Surrogate-model predictions

According to ML-estimated HSE06, substitutional Ge on the Al sublattice beside substitutional As on the N sublattice in w-AlN (remark: shallow levels aren't counted) has a +1/-1 thermodynamic level below the CBM of 1.07 eV.
At the surrogate HSE06 level, the Cl-on-O substitution directly beside the Re-on-Ga substitution in β-Ga2O3 (remark: shallow levels aren't counted) shows a transition level below conduction band (+4/+3) of 3.02 eV.